Surrogate-model predictions

* ordered Hf0.5Zr0.5O2 (Pc), La_Hf-v_Zr complex, compositionally ordered alloy: ML-predicted HSE06 hybrid DFT binding energy E_b (neutral pair from neutral constituents, positive if bound) 1.34 eV
* 4H-SiC (P63mc), Sn on Si's site next to interstitial vanadium (V, which isn't a vacancy): ML-predicted HSE06 hybrid DFT binding energy E_b (Sn_Si (q = 0) + vanadium_i (q = -1) → (Sn_Si–vanadium_i) (q = -1), positive if bound) 0.22 eV
* Si-I, Au_Si-Au_Si complex: ML-HSE06 hybrid DFT binding energy E_b (Au_Si (q = -1) + Au_Si (q = -1) → (Au_Si–Au_Si) (q = -2), positive if bound) 1.27 eV
* zinc-blende GaAs (F-43m), Cd on Ga's site next to Si on Ga's site: estimated HSE06 hybrid DFT binding energy E_b (neutral pair from neutral constituents, positive if bound) 1.69 eV
* wurtzite GaN, As_N-Na_Ga complex: ML-HSE06 hybrid DFT binding energy E_b (E_F = E_v + E_g/2, positive if bound) 0.38 eV
* monoclinic HfO2, Al_Hf-Na_i complex: ML-predicted HSE06 hybrid DFT binding energy E_b (Al_Hf (q = 0) + Na_i (q = +1) → (Al_Hf–Na_i) (q = +1), positive if bound) 0.84 eV
* monoclinic ZrO2, Ge_Zr-Se_O complex: ML-estimated HSE06 hybrid DFT binding energy E_b (Ge_Zr (q = 0) + Se_O (q = 0) → (Ge_Zr–Se_O) (q = 0), positive if bound) 1.26 eV
* beta-Ga2O3, Fe_Ga-Fe_i complex: ML-predicted HSE06 hybrid DFT binding energy E_b (Fermi level at the host's own trapped hole's level, positive if bound) -0.26 eV
* sapphire (Al2O3), Ag_Al-Zn_Al complex: surrogate HSE06 hybrid DFT binding energy E_b (Ag_Al (q = -2) + Zn_Al (q = -1) → (Ag_Al–Zn_Al) (q = -3), positive if bound) -0.82 eV